WSe2 (0001) (P6_3/mmc) with a ScPdSb (110) (F-43m) overlayer / ML-r2SCAN+rVV10 with HSE06 band edges / ΔEv (ScPdSb relative to WSe2) 1.1 eV
hexagonal CdAl4MgBaSe9 (P6_3/m), Ba vacancy migration, ion charge: 2, path: the easiest / ML-r2SCAN on a learned potential's paths / migration energy barrier 1.4 eV
amorphous Zn58W22Mg20 oxide / ML-r2SCAN+rVV10 (remark: a learned potential made the glass) / formation energy -2.0 eV atom⁻¹
amorphous Si69H19N12 (2.154 g/cm3) / ML-r²SCAN (remark: a learned potential made the glass) / static dielectric constant ε0 13